# A fitted model's guesses for known or invented materials

| formula | functional | remark | mass density [g cm⁻³] |
|---|---|---|---|
| amorphous Hf67Lu23La10 oxide | ML-r²SCAN+rVV10 | a learned potential made the glass | 9.1 |